double half-Heusler Ti2Ni2InSb, calculated at 300 K by ML-DFT-r2SCAN → phonon frequency below which 50% of the heat is carried 65.6 1/cm
Sr2Ga2O2S3 in C2/m, at 300 K by ML-DFT-r2SCAN → phonon frequency below which 50% of the heat is carried 51.9 1/cm
La3Y5O12 in Ia-3d, at 300 K by ML-DFT-r2SCAN → phonon frequency below which 50% of the heat is carried 41.2 1/cm
Cs2MgZn2Se4 in No. 12, calculated at 300 K by ML-r2SCAN+rVV10 → phonon frequency below which 50% of the heat is carried 34.0 1/cm
Y2MnO4(PO4) in No. 7, calculated at 300 K by ML-r2SCAN+U → phonon frequency below which 50% of the heat is carried 65.0 1/cm
Hg2Zr3O8 in No. 212, calculated at 300 K by ML-DFT-r2SCAN → phonon frequency below which 50% of the heat is carried 34.2 1/cm
MgNiAs2O6 in No. 1, calculated at 300 K by ML-DFT-r2SCAN → phonon frequency below which 50% of the heat is carried 61.7 1/cm
MgCa2As2 in No. 164, calculated at 300 K by ML-DFT-r2SCAN → phonon frequency below which 50% of the heat is carried 56.8 1/cm
K2LiInAs2 in No. 72, calculated at 300 K by ML-r2SCAN+rVV10 → phonon frequency below which 50% of the heat is carried 41.9 1/cm
BaCu2O2 in No. 82, calculated at 300 K by ML-DFT-r2SCAN → phonon frequency below which 50% of the heat is carried 36.9 1/cm
Ba3TiFe4Sb4O17 in No. 186, calculated at 300 K by ML-r2SCAN+U → phonon frequency below which 50% of the heat is carried 37.8 1/cm
CsTbSiO4 in No. 19, calculated at 300 K by ML-r2SCAN+rVV10 → phonon frequency below which 50% of the heat is carried 47.1 1/cm